Estimated by a model fitted to DFT

At the ML-r2SCAN+rVV10 level, the GdSb(100) [Fm-3m]/TiO2(100) [P42/mnm] interface (remark: this method failed a lab check: work of separation) shows an ideal work of separation (W_sep) of 1.32 J m⁻².
According to ML-r2SCAN+rVV10, the SrZrO3(001) [Pnma]/TeO3(01-12) [R-3c] interface has an ideal work of separation (W_sep) of 2.84 J m⁻².
At the ML-r2SCAN+rVV10 level, the Mo2B(101) [I4/mcm]/NbN(10-10) [P-6m2] interface shows an ideal work of separation (W_sep) of 3.58 J m⁻².
According to ML-r2SCAN+rVV10, the CuAu(110) [P4/mmm]/YZn(100) [Pm-3m] interface has an ideal work of separation (W_sep) of 3.21 J m⁻².